Surrogate-model predictions

formula, symmetry, system, theory, result
Al2O3, C2/m, "Re migration by the vacancy mechanism, θ-phase, on Al's site, paired with a vacancy of Al, charge -3", estimated r2SCAN, energy barrier for diffusion (excluding formation) 2.92 eV
WSe2, P63/mmc, "interstitial sulfur diffusion, bulk 2H, charge 0", ML-r2SCAN, diffusion barrier 1.09 eV
α-quartz silica, -, "vanadium hopping between interstitial positions, q=0", ML-r2SCAN, migration barrier 0.84 eV
ZnO, -, "I_O bound to a nearest-neighbour O vacancy with charge +1, wurtzite", ML-estimated r2SCAN, activation energy for migration 2.78 eV
GaP, F-43m, "Zr migration by the interstitial mechanism, zinc-blende, charge +4", ML-predicted HSE06, rate-limiting migration barrier 2.32 eV
zinc-blende CdTe, -, mobile interstitial Sn [0], ML-estimated HSE06, migration energy 0.66 eV
TiC, Fm-3m, "vacancy-mediated zinc diffusion, rock-salt, on C's site, paired with a vacancy of C", ML-r2SCAN, rate-limiting migration barrier 4.72 eV
rhombohedral YOF, -, Ru interstitial with charge +4, surrogate r2SCAN, activation energy for migration 2.55 eV
AlAs, -, "interstitial Br atoms with charge +1, zinc-blende", surrogate r2SCAN, migration barrier 1.29 eV
Y2O3, Ia-3, "migration of the vanadium interstitial, bixbyite, 3+ charge state", ML-predicted DFT-r2SCAN, migration barrier 1.96 eV
Ga2O3, -, "Hf_i carrying total charge +2, β-phase", ML-estimated HSE06, diffusion barrier 2.11 eV
La2O3, P-3m1, "Zr migration by the interstitial mechanism, hexagonal, charge 0", ML-r2SCAN, hopping barrier for long-range diffusion 1.1 eV